Predictions of a model fitted to DFT.

Within ML-r²SCAN, Mn12V7FeMo4 (C2/m) is found to have a resistivity ρ at 300 K of 40.5 μΩ·cm.

Within ML-r²SCAN, IrSn2 (Fmmm) is found to have a resistivity ρ at 300 K of 28.0 μΩ·cm.

trigonal KB₁₂N₈ (P-3m1) was studied in ML-r²SCAN, where its resistivity ρ at 300 K equals 16.8 μΩ·cm.

Within ML-r²SCAN, trigonal TaTeS (P-3m1) is found to have a resistivity ρ at 300 K of 155 μΩ·cm.

Within ML-r²SCAN, Nb3Ir2 (P4/mbm) is found to have a resistivity ρ at 300 K of 49 μΩ·cm.

hexagonal DySc₃Ga₄Pt₄ (P6₃/m) was studied in ML-r²SCAN, where its resistivity ρ at 300 K equals 58 μΩ·cm.

Rh2ZrSn (I4/mmm) was studied in ML-r²SCAN, where its resistivity ρ at 300 K equals 30.3 μΩ·cm.

monoclinic TaZnFeCo₂Pb (C2/m) was studied in ML-r²SCAN, where its resistivity ρ at 300 K equals 81 μΩ·cm.